Estimates, from a fitted model

# ML-estimated mean atomic volume [Å³]; ML-estimated thermal conductivity κ [W/(m K)]
La$_{5}$SrKO$_{9}$ = 16.93 1.47
sodium orthotantalate [C2/c, #15] = 12.25 2.56
KBaF3 (potassium barium fluoride) = 20.4 2.42
TlPH8C5Br3 [Pm] = 15.48 1.30
YGe6P9 [Cmcm] = 20.4 3.65
NBF = 11.34 6.3
Li4Ce2Si5O15 = 11.84 3.01
SnH$_{4}$Cs$_{2}$F$_{2}$ = 20.7 0.96
NaCs$_{2}$PO$_{4}$ = 18.10 0.80
K6Co3P5 = 24.8 2.45
Lu3Ni29B10Si4 [P4/nmm] = 10.61 14.1
Ag2Se0.9Te0.1O4 = 14.63 0.95
Lu$_{1.95}$Bi$_{0.05}$O$_{3}$ = 14.11 7.2
Tl$_{2}$Ge$_{2}$O$_{5}$ = 17.50 1.87
MoBiO$_{4}$F [C2/m, #12] = 15.08 1.27
Cr$_{2}$CsO$_{5}$ = 17.32 2.13
SrMgSb = 30.1 2.26
Te(WO3)2 = 14.88 3.10
Mo$_{6}$SrP$_{2}$O$_{22}$ = 13.58 2.79
OS = 19.49 4.33